Predictions of a model fitted to DFT for materials that may not exist (not simulated directly).

crystal & symmetry & method & remark & result \\
\hline
amorphous Si0.7Zr0.3O1.45N0.36 on InAs & - & ML-r²SCAN with hybrid band edges & a learned potential made the glass; this method failed a lab check & ΔE$_c$ (Si$_{0.7}$Zr$_{0.3}$O$_{1.45}$N$_{0.36}$ minus InAs) 3.73 eV \\
Ni6OF11 & P1 & ML-r²SCAN+U & - & rigidity modulus 43.4 GPa \\
Ni$_2$Cr$_3$Zn(PO$_4$)$_6$ & R3, rhombohedral & ML-r²SCAN+U & - & enthalpy of formation -2.17 eV atom⁻¹ \\
ScPd2Cu3 & C2/c & ML-r²SCAN & - & B$_0$ 148 GPa \\
ordered BaCa$_2$Ga$_{0.5}$Al$_{1.5}$ & P$\bar{4}$m2, tetragonal & ML-r²SCAN & - & estimated energy gap 0.00 eV \\
Tl2ZrI4Cl2 & C2/m & ML-r²SCAN+rVV10 & - & estimated energy gap 2.04 eV \\
ZnAl$_2$Te$_4$(100) (I$\bar{4}$) deposited on MgGeAs$_2$(100) (I$\bar{4}$2d) & - & ML-r²SCAN+rVV10 & this method failed a lab check & separation work 0.79 J/m2 \\
a-Co$_{35}$B$_{35}$Fe$_{22}$Nb$_8$ & - & ML-r²SCAN & a learned potential made the glass & mass density ρ$_m$ 7.63 g/cm^3 \\